To the reader: each result here is what a machine-learned model estimates the named functional would give, not a calculation or measurement. Some random noise has been added.

Q: What is the ML-predicted r2SCAN meta-GGA interfacial segregation energy for an interstitial Nb atom at the plane of contact between a-SnO2 and Si (100) (remark: an idealized interface; a learned potential made the glass)? A: -1.4 eV.
Question: For LaScO3 (100) coated with Rh (001), with 4.4 atoms/nm² of Mn at the boundary (remark: not checked against measurements), what is the relaxed film-substrate work of separation in ML-predicted r2SCAN meta-GGA? Answer: about 1.7 J m-2.
With exchange and correlation described by ML-predicted r2SCAN meta-GGA, the segregation energy (negative when the best interface site is more stable than a site inside the semiconductor) for vanadium at an interstitial site at the junction of Ru and Si (110) (remark: an idealized interface) is about -2.3 eV.
Our ML-predicted r²SCAN+rVV10 estimate of the relaxed work of separation (cost per unit area of detaching the film, with the impurity on the more favourable face) for the In (101)/Mo-terminated SrMoO3 (001) interface with an amount of Cr equivalent to 0.50 ML (remark: this method has passed no lab check, and failed one on pairs that react) is 1.8 J m-2.
Note that the ML-predicted r2SCAN meta-GGA impurity-modified work of separation for the interface between RuAl (110) and baddeleyite-type HfO2 (111) containing 8.2 H atoms per square nanometre (remark: not checked against measurements) is 0.7 J m-2.
The interstitial trapping energy for an extra Nb atom between lattice sites held at the vacancy-dopant cluster Bi4V in diamond-cubic Ge (Fd-3m) (remark: all defects neutral), according to ML-predicted HSE06 hybrid DFT, is about 0.94 eV.
The entry for the H–Ag complex (H_O–Ag_Y) in cubic yttrium oxide records the ML-predicted HSE06 hybrid DFT association energy for neutral pair from neutral constituents (isolated defects minus complex) as 2.0 eV.
Evaluating the association energy (neutral defects, energy cost of separating the pair) for the Bi–Sb complex (Bi(Zn)–Sb(Zn)) in ZnTe with ML-predicted HSE06 hybrid DFT gives 0.9 eV.
With exchange and correlation described by ML-predicted r2SCAN meta-GGA, the segregation energy for the Au_i defect at the junction of Ti3Rh5 and Si (110) (remark: an idealized interface) is about -3.17 eV.
The table lists the ML-predicted r2SCAN meta-GGA work of separation (relaxed separated slabs minus the joined interface, per unit area, with the impurity on its preferred side) for the Cr (110)-on-Ta2O5 (111) interface carrying N at 0.62 monolayer coverage (remark: not checked against measurements) as 0.9 J m-2.
Note that the ML-predicted r²SCAN+rVV10 work of separation (relaxed separated slabs minus the joined interface, per unit area, with the impurity on its preferred side) for Mo (110)/β-gallia-type Ga2O3 (100) with 8.5 C atoms per square nanometre between film and substrate (remark: this method failed a lab check: a work of adhesion's change between two substrates) is 1.3 J m-2.
The relaxed interfacial work of separation that ML-predicted r2SCAN meta-GGA assigns to the TiAl (101)-on-tetragonal zirconia-type HfO2 (101) interface carrying 3.3e14 Ti atoms per square centimetre (remark: not checked against measurements) is 1.2 J m-2.
The value we adopt for the ML-predicted HSE06 hybrid DFT binding energy of the complex (neutral defects, energy cost of separating the pair) of C on Ge's site next to Re on Ge's site in diamond-cubic Ge (Fd-3m) is 1.1 eV.
The ML-predicted r2SCAN meta-GGA data give the relaxed work of separation (cost per unit area of detaching the film, with the impurity on the more favourable face) for Ru-terminated RuSi (111) covered first with Cl at an areal density of 4.6 nm^-2 and then with Ir (111) (remark: not checked against measurements) as 0.5 J m-2.
